| formula | space group | method | result |
|---|---|---|---|
| GeSiTe3 | R3 | ML-DFT-r2SCAN | mean linear CTE at room temperature 16.7 10⁻⁶/K |
| CuGaO2 | R-3m | ML-DFT-r2SCAN | mean linear CTE at room temperature 6.9 10⁻⁶/K |
| YMo(BO3)2 | R-3 | ML-r2SCAN, quasi-harmonic to first order | average linear CTE at room temperature (r2SCAN) 2.9 10⁻⁶/K |
| TiCoSb | F-43m | ML-r2SCAN, quasi-harmonic to first order | average linear CTE at room temperature (r2SCAN) 7.9 10⁻⁶/K |
| Ba3Mo2O9 | R-3c | ML-DFT-r2SCAN | mean linear CTE at room temperature 19.4 10⁻⁶/K |
| Zr3CuAg4Au | P4/mmm | ML-r2SCAN, quasi-harmonic to first order | average linear CTE at room temperature (r2SCAN) 13.3 10⁻⁶/K |
| SrNi2Si2 | I4/mmm | ML-DFT-r2SCAN | mean linear CTE at room temperature 13.4 10⁻⁶/K |
| Ba2Zn4Si6Ge3O24 | P-3m1 | ML-r2SCAN, quasi-harmonic to first order | average linear CTE at room temperature (r2SCAN) 5.3 10⁻⁶/K |
| LiCuAl2Te4 | I-4 | ML-r2SCAN+rVV10 | mean linear CTE at room temperature 8.5 10⁻⁶/K |
| Ba8Y2Hf4CuO22 | P1 | ML-DFT-r2SCAN | mean linear CTE at room temperature 9.5 10⁻⁶/K |
| Cu5AlSn2 | I4/mcm | ML-DFT-r2SCAN | mean linear CTE at room temperature 20.1 10⁻⁶/K |
| V3CrRe8B8 | Cmmm | ML-DFT-r2SCAN | mean linear CTE at room temperature 5.3 10⁻⁶/K |